These calculated values have been blurred a little, so none is exact.

With the approximate dielectric-dependent hybrid with spin–orbit coupling functional, the hole barrier from the first layer into the second for LaAl0.5Sc0.5O3/SrZr0.5Sn0.5O3 on GdScO3(001) works out to about 0.8 eV.
With approximate HSE06, the binding energy (positive if they attract) (between neutral defects) for a S-vacancy complex (V_Ge–S_Ge) in α-Ge is 2.4 eV.
For reference, the approximate HSE06 migration barrier (along [0 0 1]) for interstitial Ag (Ag_i) diffusion in rutile GeO2 (P4_2/mnm, #136, q = +2, unpaired electrons: 1) is 0.41 eV.
Note that the approximate r2SCAN solute-vacancy binding energy (positive if they attract) for the Mn–vacancy pair moving on the Au sublattice in fcc Au (Fm-3m, #225) is about 0.01 eV.
The conduction offset (film less substrate) that approximate r2SCAN+rVV10 with HSE06 band edges assigns to a barium hexafluorotitanate (01-12) (R-3m)/cadmium sulfide (110) (F-43m) stack is 0.2 eV.
